Crystal & Space group & System & Method & Result \\
\hline
PbGe(VO$_4$)$_2$ & No. 15 & - & ML-r²SCAN & r2SCAN gap without the coupling 3.05 eV \\
Mg$_{14}$ZrZn & No. 187 & - & ML-r²SCAN & permittivity at 633 nm (ε2) 19.4 \\
Ra3B2N4 & Immm & - & ML-r²SCAN with spin–orbit coupling & valence spin splitting 0.01 meV \\
ScTi$_2$Cu$_4$ & No. 139 & - & ML-r²SCAN & unscreened plasma energy of free electrons 3.62 eV \\
ZrMo$_2$O$_8$ & No. 164 & - & ML-r²SCAN & elastic constant (C33) 18 GPa \\
NbTaV$_4$ & No. 65 & - & ML-r²SCAN & daylight through a 10 nm film 18.3 % \\
Li$_2$CaGa & No. 225 & - & ML-r²SCAN & volume 20.5 Å³ per atom \\
La3Ti4Ga33W8 & Pbcm & - & ML-r²SCAN & interband ε2 (0.5 eV) 41.9 \\
CsHf$_2$Sb$_3$O$_{12}$ & No. 167 & T = 300 K & ML-r²SCAN & lattice thermal conductivity (c) 3.29 W/(m K) \\
Y2ScAu6 & C2/m & - & ML-r²SCAN & interband ε2 (0.5 eV) 56 \\
Ca$_3$NiC$_4$ & No. 12 & - & ML-r²SCAN & daylight through a 10 nm film 56.9 % \\
LaAg$_3$Ga$_2$ & No. 14 & - & ML-r²SCAN & plasmonic quality −ε1/ε2 at 633 nm 0.30 \\